Predictions of a model fitted to DFT for known or invented materials:

ML-DFT-HSE06 predicts that MnHf15S8N32 in P1 has an estimated band gap of 1.4 eV.